Surrogate-model predictions

{"formula": "Pm-3m YAg(110) on a Pm-3m TmMg(110) substrate", "xc": "ML-estimated r2SCAN+rVV10", "ideal work of separation [J/m2]": 2.29}
{"formula": "P4/nmm TmOI(001) on a Fm-3m NaCl(100) substrate", "xc": "ML-estimated r2SCAN+rVV10", "ideal work of separation [J/m2]": 0.25}
{"formula": "R-3m PtCoO2(11-20) on a R-3 ZnTiO3(0001) substrate", "xc": "ML-estimated r2SCAN+rVV10", "remark": "this method failed a lab check: work of separation", "ideal work of separation [J/m2]": 1.33}
{"formula": "Fm-3m ZrB12(111) on a Pbcn Mo2C(010) substrate", "xc": "ML-estimated r2SCAN+rVV10", "ideal work of separation [J/m2]": 5.29}
{"formula": "P4/mbm V3B2(201) on C2/m CuAl(001)", "xc": "ML-estimated r2SCAN+rVV10", "ideal work of separation [J/m2]": 3.67}
{"formula": "Pm-3m HoHg(100) on a Fm-3m ScN(100) substrate", "xc": "ML-estimated r2SCAN+rVV10", "remark": "this method failed a lab check: work of separation", "ideal work of separation [J/m2]": 1.93}
{"formula": "Hf(0001) bonded to MgSiN2(100)", "xc": "ML-estimated r2SCAN+rVV10", "remark": "this method failed its lab check", "ideal work of separation [J/m2]": 2.73}
{"formula": "Fd-3m TiW(110) [bcc (110)] on an Im-3m Ir3Ge7(110) substrate", "xc": "ML-estimated r2SCAN+rVV10", "ideal work of separation [J/m2]": 3.9}
{"formula": "Pm-3n Nb3Sn(111) on a P-6m2 ZrTe(10-11) substrate", "xc": "ML-estimated r2SCAN+rVV10", "ideal work of separation [J/m2]": 2.63}
{"formula": "P-6m2 WC(10-11) on a P42/mnm IrO2(110) substrate", "xc": "ML-estimated r2SCAN+rVV10", "ideal work of separation [J/m2]": 3.67}
{"formula": "Fm-3m VN(100) on a P6/mmm YB2(10-10) substrate", "xc": "ML-estimated r2SCAN+rVV10", "ideal work of separation [J/m2]": 3.07}
{"formula": "Fm-3m TiC(100) on a Pm-3m ErMg(110) substrate", "xc": "ML-estimated r2SCAN+rVV10", "ideal work of separation [J/m2]": 2.63}
{"formula": "P6222 NbGe2(0001) on a Fm-3m PbSe(111) substrate", "xc": "ML-estimated r2SCAN+rVV10", "remark": "this method failed a lab check: work of separation", "ideal work of separation [J/m2]": 1}
{"formula": "P-4m2 InGaAs2(100) [zincblende (110)] on Pnma Sb2Se3(100)", "xc": "ML-estimated r2SCAN+rVV10", "ideal work of separation [J/m2]": 0.36}
{"formula": "R-3m Ba3V2O8(0001) on a P-3m1 CaMg2As2(0001) substrate", "xc": "ML-estimated r2SCAN+rVV10", "ideal work of separation [J/m2]": 0.62}
{"formula": "P63/mcm Zr5Al3C(10-11) on a Fm-3m ThN(111) substrate", "xc": "ML-estimated r2SCAN+rVV10", "ideal work of separation [J/m2]": 2.53}